ML estimates for materials that may not exist:

We ran ML-r2SCAN+rVV10 on Mg2SnGeP4 (I-4) and found that its Poisson ratio is 0.29.

We ran ML-r2SCAN+rVV10 on KTlAl2Cl8 (R-3) and found that its estimated direct gap Eg,dir with spin-orbit coupling included is 5.2 eV.